To the reader: each result here is what a machine-learned model estimates the named functional would give, not a calculation or measurement. Some random noise has been added.

What does ML-estimated r2SCAN give for the bulk-to-interface segregation energy of the Yb/Ge (111) heterointerface hosting the Pd_i defect (remark: an idealized interface)? about -2.20 eV.
When S on Ge's site next to interstitial Zn in zinc-blende SiGe (F-43m, an ordered alloy) is treated with ML-estimated HSE06, the E_bind for neutral defects (energy cost of separating the pair) is about 1.78 eV.
Result for the Zn-on-Ge substitution at the boundary between Ge (100) and a film of ScSi (remark: an idealized interface), ML-estimated r2SCAN level, segregation energy (energy change on moving the dopant from inside the semiconductor to its most stable interface site): about -1.13 eV.
The short answer is that the ML-estimated r2SCAN segregation energy for substitutional Zn on the Si site at the Pt$_3$Sn (relaxed from COD 1523555)/Si (100) interface (remark: an idealized interface) is -1.6 eV.
The ML-estimated HSE06 value of the E$_{bind}$ (energy cost of separating the pair) for neutral defects for a defect pair of a titanium monovacancy and lanthanum replacing titanium in antiferrodistortive TiSrO$_3$ is about 0.68 eV.
What does ML-estimated r2SCAN+rVV10 give for the relaxed work of separation (cost per unit area of detaching the film, with the impurity on the more favourable face) of the CoAl (110)-on-Ta-ended TaN (10-11) (tungsten carbide type) interface carrying Mg at 3.3 atoms per nm² (remark: this method has passed no lab check, and failed one on pairs that react)? 3.14 J m-2.
For Fe on In's site next to interstitial Cu in zinc-blende InP (F-43m), the ML-estimated HSE06 Eb (neutral defects, energy released on pairing) is about 0.2 eV.
With ML-estimated r2SCAN, the relaxed work of separation (impurity left on the energetically preferred surface) for the Ir (111)/rock salt-structured VN (001) boundary decorated with O impurities at 7.6e14 cm⁻² (remark: not checked against measurements) is 0.54 J m-2.
Applied to Si (silicon) containing the Mn interstitial attached to a single GaV defect, ML-estimated HSE06 gives the attachment energy (one extra neutral interstitial joining a neutral cluster, positive if bound) as about 2.7 eV.
Property: interface segregation energy (referenced to the dopant inside the semiconductor, negative if the best interface site attracts it); system: a single Au interstitial placed at the YSi (CrB type)-on-Ge (100) interface (remark: an idealized interface); ML-estimated r2SCAN value: -2.39 eV.
Next is Br on As's site next to interstitial F in zinc-blende AlAs (F-43m), where ML-estimated HSE06 puts the binding energy (positive if they attract) (between neutral defects) at about 2.6 eV.
The ML-estimated r2SCAN result for the interface segregation energy (lowest-energy interface site minus semiconductor bulk site) of an interface between RhGa and Si (100) containing N on a host lattice site (remark: an idealized interface) is about -3.2 eV.
Based on ML-estimated HSE06, the binding energy (positive if they attract) (between neutral defects) for an As_Te-Na_i pair in zinc telluride (ZnTe) is estimated at 2.1 eV.
